# Machine-learning estimates for possibly hypothetical materials

According to ML-r2SCAN shifted to the HSE06 gap, N8RaSi6 (space group Imm2) has a refractive index in the long-wavelength limit of 2.1.

According to ML-r2SCAN shifted to the HSE06 gap, CdMgSe4Zn2 (space group I-42m) has a refractive index in the long-wavelength limit of 2.4.

At the ML-r2SCAN+rVV10 shifted to the HSE06 gap level, AgInCl4 (space group P-42c) shows a refractive index in the long-wavelength limit of 1.8.

At the ML-r2SCAN+U shifted to the HSE06 gap level, Ca3Mo6O24V4 (space group P-1) shows a refractive index in the long-wavelength limit of 2.7.

At the ML-r2SCAN+rVV10 shifted to the HSE06 gap level, K2Te6Y2Zr (space group C2/m) shows a refractive index in the long-wavelength limit of 2.7.

At the ML-r2SCAN+rVV10 shifted to the HSE06 gap level, Ge2K3Pd2Rb (space group Pm) shows a refractive index in the long-wavelength limit of 3.1.

According to ML-r2SCAN+rVV10 shifted to the HSE06 gap, GaIn3Se6 (space group Cmme) has a refractive index in the long-wavelength limit of 2.9.

At the ML-r2SCAN shifted to the HSE06 gap level, GeB2Se4 (space group Cccm) shows a refractive index in the long-wavelength limit of 3.2.

At the ML-r2SCAN shifted to the HSE06 gap level, BaGdN3Ti (space group P2_1/m) shows a refractive index in the long-wavelength limit of 2.6.

At the ML-r2SCAN shifted to the HSE06 gap level, AlH2Na3O9P2 (space group C2/m) shows a refractive index in the long-wavelength limit of 1.53.

According to ML-r2SCAN shifted to the HSE06 gap, AlKO4S (space group P31c) has a refractive index in the long-wavelength limit of 1.55.

According to ML-r2SCAN+U shifted to the HSE06 gap, Ce2FLi3O12S4 (space group P6_3/mmc) has a refractive index in the long-wavelength limit of 1.6.

At the ML-r2SCAN+rVV10 shifted to the HSE06 gap level, C10H7BrN4O7 (space group P-1) shows a refractive index in the long-wavelength limit of 1.9.

At the ML-r2SCAN shifted to the HSE06 gap level, FLuO3Ti (space group C2/m) shows a refractive index in the long-wavelength limit of 2.0.

According to ML-r2SCAN shifted to the HSE06 gap, F6HgMoRb (space group P312) has a refractive index in the long-wavelength limit of 1.57.

According to ML-r2SCAN+rVV10 shifted to the HSE06 gap, C12H8Br2Cl (space group Pc) has a refractive index in the long-wavelength limit of 1.9.